# A fitted model's guesses for possibly hypothetical materials (not first-principles results)

At the ML-DFT (r2SCAN) level, Cu2PdO4 (space group P4_122) shows a vibrational free energy F_vib at T = 200 K of 57 meV atom⁻¹. According to ML-r2SCAN+rVV10 with HSE06 band edges, Mg vacancy in MgYCuTe3 (space group Cmcm) (in the growth that favours it most) (remark: further charges may be stable) has a formation energy (charge -1, Fermi level at VBM) of 1.1 eV.